According to ML-r²SCAN, tetragonal ordered Cs0.75Na0.25GaSe2 [I4_1/amd] has a phonon free energy at 200 K of -12.6 meV per atom.

According to ML-r2SCAN with HSE06 band edges, BaGe in contact with AlN(000-1) (remark: this method failed a lab check) has a φBp of 2.11 eV.

According to ML-r²SCAN, Sr3Zn10Rh2Au5 [Cmce] has an imaginary permittivity ε″ at 633 nm of 16.0.

At the ML-r²SCAN level, Ca9La6Mg6Pb [R-3m] shows an imaginary permittivity ε″ at 633 nm of 13.4.